Task: estimate the ML-r²SCAN+U+rVV10 result for Li$_{10}$Al$_{2}$Fe$_{5}$Rh$_{3}$O$_{20}$ (P-3m1) (remark: without LO-TO splitting).
Answer: maximum zone-center phonon frequency (no LO-TO splitting) 718 1/cm

Q: What does ML-r2SCAN give for Rb$_{3}$KCa$_{2}$O$_{8}$ (P-3m1) (remark: without LO-TO splitting)?
A: The maximum zone-center phonon frequency (no LO-TO splitting) is 954 1/cm.

Q: What does ML-r2SCAN give for SrCa$_{2}$ZnF$_{8}$ (P2/m) (remark: without LO-TO splitting)?
A: The maximum zone-center phonon frequency (no LO-TO splitting) is 446 1/cm.

Task: estimate the ML-r2SCAN result for Ba$_{2}$Ac$_{5}$Y$_{5}$Se$_{16}$ (P3m1) (remark: without LO-TO splitting).
Answer: maximum zone-center phonon frequency (no LO-TO splitting) 212 1/cm

Task: estimate the ML-PBE0 result for GdAlO$_{3}$ (Pnma) (remark: without LO-TO splitting).
Answer: maximum zone-center phonon frequency (no LO-TO splitting) 742 1/cm

Q: What does ML-r2SCAN give for Sr2Cu(InO3)2 (C2/m) (remark: without LO-TO splitting)?
A: The maximum zone-center phonon frequency (no LO-TO splitting) is 573 1/cm.

Task: estimate the ML-r2SCAN result for SrPdIn2 (Cmcm) (remark: without LO-TO splitting).
Answer: maximum zone-center phonon frequency (no LO-TO splitting) 153 1/cm

Task: estimate the ML-r²SCANh result for C18H12BrN5O (P-1) (remark: without LO-TO splitting).
Answer: maximum zone-center phonon frequency (no LO-TO splitting) 3258 1/cm

Task: estimate the ML-r2SCAN result for IrO(VO$_{4}$) (C2/c) (remark: without LO-TO splitting).
Answer: maximum zone-center phonon frequency (no LO-TO splitting) 925 1/cm

Q: What does ML-r2SCAN give for BeMo$_{3}$Se$_{4}$ (P1) (remark: without LO-TO splitting)?
A: The maximum zone-center phonon frequency (no LO-TO splitting) is 534 1/cm.

Task: estimate the ML-r2SCAN result for MgZnGe2O6 (C2/c) (remark: without LO-TO splitting).
Answer: maximum zone-center phonon frequency (no LO-TO splitting) 852 1/cm

Task: estimate the ML-r²SCAN0 result for Zr(BrO$_{3}$)$_{2}$·H$_{2}$O (P2$_{1}$/c) (remark: without LO-TO splitting).
Answer: maximum zone-center phonon frequency (no LO-TO splitting) 3751 1/cm

Task: estimate the ML-r2SCAN result for Mg$_{2}$Cu$_{2}$HfS$_{5}$ (C2/m) (remark: without LO-TO splitting).
Answer: maximum zone-center phonon frequency (no LO-TO splitting) 361 1/cm

Q: What does ML-r2SCAN give for Sr3Mg2O5 (Immm) (remark: without LO-TO splitting)?
A: The maximum zone-center phonon frequency (no LO-TO splitting) is 596 1/cm.

Q: What does ML-r²SCAN+U give for CaMg(SO$_{4}$)$_{2}$ (P-1) (remark: without LO-TO splitting)?
A: The maximum zone-center phonon frequency (no LO-TO splitting) is 1211 1/cm.

Q: What does ML-r2SCAN give for BiTaO$_{4}$ (C2/c) (remark: without LO-TO splitting)?
A: The maximum zone-center phonon frequency (no LO-TO splitting) is 811 1/cm.

Task: estimate the ML-r²SCAN+rVV10 result for BaAuCaSe$_{3}$ (Im-3m) (remark: without LO-TO splitting).
Answer: maximum zone-center phonon frequency (no LO-TO splitting) 205 1/cm

Task: estimate the ML-r2SCAN result for CaSnWO$_{6}$ (P312) (remark: without LO-TO splitting).
Answer: maximum zone-center phonon frequency (no LO-TO splitting) 760 1/cm

Task: estimate the ML-r2SCAN result for In$_{5}$Fe$_{2}$B$_{2}$Pt$_{14}$ (Pm) (remark: without LO-TO splitting).
Answer: maximum zone-center phonon frequency (no LO-TO splitting) 518 1/cm

Task: estimate the ML-r2SCAN result for CaBi$_{2}$ZrS$_{6}$ (R-3m) (remark: without LO-TO splitting).
Answer: maximum zone-center phonon frequency (no LO-TO splitting) 325 1/cm

Q: What does ML-r2SCAN give for Sr2CdTeO6 (Fm-3m) (remark: without LO-TO splitting)?
A: The maximum zone-center phonon frequency (no LO-TO splitting) is 773 1/cm.

Q: What does ML-HSEsol give for Na$_{6}$AgSb$_{3}$S$_{10}$ (P-42$_{1}$c) (remark: without LO-TO splitting)?
A: The maximum zone-center phonon frequency (no LO-TO splitting) is 389 1/cm.

Q: What does ML-r2SCAN give for Si$_{2}$BP (I-42d) (remark: without LO-TO splitting)?
A: The maximum zone-center phonon frequency (no LO-TO splitting) is 737 1/cm.

Q: What does ML-r2SCAN give for Pb$_{5}$Zr$_{4}$TiO$_{15}$ (P1) (remark: without LO-TO splitting)?
A: The maximum zone-center phonon frequency (no LO-TO splitting) is 777 1/cm.

Q: What does ML-r2SCAN give for PtSi$_{3}$As$_{2}$ (P1) (remark: without LO-TO splitting)?
A: The maximum zone-center phonon frequency (no LO-TO splitting) is 471 1/cm.

Q: What does ML-r2SCAN give for AuInO$_{3}$ (C2/m) (remark: without LO-TO splitting)?
A: The maximum zone-center phonon frequency (no LO-TO splitting) is 686 1/cm.

Task: estimate the ML-r2SCAN result for BaCu$_{2}$Ge$_{3}$O$_{9}$ (P-1) (remark: without LO-TO splitting).
Answer: maximum zone-center phonon frequency (no LO-TO splitting) 855 1/cm

Task: estimate the ML-HSEsol result for Cd$_{4}$OS$_{3}$ (Pmn2$_{1}$) (remark: without LO-TO splitting).
Answer: maximum zone-center phonon frequency (no LO-TO splitting) 433 1/cm

Task: estimate the ML-r²SCANh result for LiZnVO4 (P4322) (remark: without LO-TO splitting).
Answer: maximum zone-center phonon frequency (no LO-TO splitting) 893 1/cm

Task: estimate the ML-r²SCAN+U result for Gd$_{2}$W$_{2}$O$_{7}$ (I4$_{1}$/a) (remark: without LO-TO splitting).
Answer: maximum zone-center phonon frequency (no LO-TO splitting) 749 1/cm

Q: What does ML-r2SCAN give for Ni$_{2}$MnO$_{3}$ (P-3m1) (remark: without LO-TO splitting)?
A: The maximum zone-center phonon frequency (no LO-TO splitting) is 538 1/cm.

Q: What does ML-r²SCANh give for TlTaOBr$_{2}$Cl$_{2}$ (C2) (remark: without LO-TO splitting)?
A: The maximum zone-center phonon frequency (no LO-TO splitting) is 721 1/cm.